compound & symmetry & case & theory & remark & (0/-) defect level above the top of the valence band [eV] \\
\hline
BeSnAs$_2$ & I-42d & substitutional gold impurity at the beryllium site & ML-r2SCAN with HSE06 band edges & further charges may be stable & 0.32 \\
ZnAl$_2$S$_4$ & Fd-3m & sulfur antisite on the aluminum site & ML-r2SCAN with HSE06 band edges & further charges may be stable & 2.22 \\
ZnSnAsP & I2$_1$2$_1$2$_1$ & substitutional germanium impurity at the phosphorus site & ML-HSE06 & further charges may be stable & 0.19 \\
In2AsP & R3m & Mg on In's site & ML-HSE06 & further charges may be stable & 0.03 \\
Cu$_2$CdGeTe$_2$Se$_2$ & C2 & substitutional nitrogen impurity at the tellurium site & ML-HSE06 & further charges may be stable & 0.04 \\
PbZn$_{26}$S$_{27}$ & F-43m & substitutional aluminum impurity at the lead site & ML-HSE06 & further charges may be stable & 2.40 \\
Ge$_4$SeS$_3$ & P-1 & substitutional tantalum impurity at the sulfur site & ML-r2SCAN+rVV10 with HSE06 band edges & further charges may be stable & 0.83 \\
CdHg4Se4S & Imm2 & Fe on Cd's site & ML-r2SCAN with HSE06 band edges & further charges may be stable & 0.70 \\
ScWN$_3$ & C2/c & tungsten vacancy defect & ML-r2SCAN with HSE06 band edges & further charges may be stable & 2.37 \\
AlP & F-43m & substitutional germanium impurity at the phosphorus site & ML-r2SCAN with HSE06 band edges & further charges may be stable & 0.96 \\
InPrTe$_3$ & P2$_1$/c & substitutional magnesium impurity at the indium site & ML-r2SCAN+rVV10 with HSE06 band edges & further charges may be stable; 4f levels left out & 0.03 \\
GeSb2S4 & R3m & N on Ge's site & ML-HSE06 & further charges may be stable & 0.07 \\